Machine-learning estimates, not calculations

Within ML-estimated r2SCAN+rVV10, Sr(001)/NaCl(110) (rock salt structure) (remark: this method failed a lab check: a work of adhesion's change between two substrates) is found to have a work of separation of 0.44 J/m².
the hexagonal Ru(10-10)/rock-salt CdO(100) interface was studied in ML-estimated r2SCAN+rVV10 (remark: this method failed a lab check: work of separation), where its work of separation equals 1.88 J/m².